To the reader: each result here is what a machine-learned model estimates the named functional would give, not a calculation or measurement. Some random noise has been added.

In this work, the binding energy (positive if they attract) (between neutral defects) for a pair made of the Au interstitial and the Ti interstitial in cubic TeZn at the surrogate HSE06 level is 1.1 eV.
When a vacancy of O next to interstitial Na in cubic Sc2O3 (Ia-3) is treated with surrogate HSE06, the pair binding energy for neutral defects (positive if bound) is 0.9 eV.
Applied to the Be–H complex (Be_Si–H_C) in zinc-blende SiC, surrogate HSE06 gives the Eb for neutral pair from neutral constituents (energy released on pairing) as 2.71 eV.
For the binding energy (positive if they attract) (between neutral defects) of a complex of Cl in an interstitial position and Zn in an interstitial position in cubic BAs, surrogate HSE06 yields 1.31 eV.
For the P_Se–Fe_i complex in cubic ZnSe, surrogate HSE06 gives the binding energy (positive if they attract) (between neutral defects) as 2.56 eV.
For a complex of vanadium at an interstitial site and W at an interstitial site in monoclinic HfO2, the surrogate HSE06 binding energy (positive if they attract) (between neutral defects) is 0.3 eV.
In surrogate HSE06, the binding energy (positive if they attract) (between neutral defects) associated with niobium substituting for silicon paired with silver at an interstitial site in alpha-quartz SiO2 is 1.02 eV.
The short answer is that the surrogate HSE06 pair binding energy (neutral defects, > 0 is attractive) for As at the P position adjacent to Ta at the In position in ZB indium phosphide is 0.2 eV.
